Learned estimates of DFT results for known or invented materials.

| Crystal | Method | Remark | Work of separation [J/m²] |
|---|---|---|---|
| I4/mmm In(001) on P-4m2 InGaP2(100) [zincblende (110)] | ML-r2SCAN+rVV10 | this method failed a lab check | 0.84 |